Estimated by a model fitted to DFT

crystal; symmetry; case; functional; remark; charge-state transition level (4+/2+) under the CBM [eV]
hexagonal lanthanum sesquioxide; No. 164; (Ta_{La} + Te_{O}) complex; ML-predicted HSE06; shallow levels aren't counted; 3.69